Estimated by a model fitted to DFT

Crystal	Functional	Remark	Ideal work of separation [J/m²]
TiSi(110) (FeB structure)/TiN(001) interface	estimated r2SCAN+rVV10	this method has passed no lab check, and failed one on pairs that react	1.78
hexagonal TiB₂(101̄1)/cubic PmPo(100) interface	estimated r2SCAN+rVV10	-	1.69
F-43m BP(110) on P42/mnm MgF2(110)	estimated r2SCAN+rVV10	-	0.41
Fe2P-type Pd₂Si(101̄0)/wurtzite-stannite Cu₂CdSiSe₄(110) interface	estimated r2SCAN+rVV10	this method failed a lab check: work of separation	1.04
N-terminated Ta₂N(112̄1) (ε-Fe2N structure)/Ti(0001) interface	estimated r2SCAN+rVV10	this method has passed no lab check, and failed one on pairs that react	4.47
P63/mmc Ru(0001) on Pm-3n Mo3Ga(100)	estimated r2SCAN+rVV10	-	4.94
trigonal TiTe₂(0001)/orthorhombic Pt₂Ge₃(100) interface	estimated r2SCAN+rVV10	-	1.08
fcc Cu(100)/cubic PbTe(111) interface	estimated r2SCAN+rVV10	this method failed a lab check: work of separation	1.29